Ru₄ZnSi₃ [P4/nbm] | ML-r2SCAN meta-GGA | ωp 5.73 eV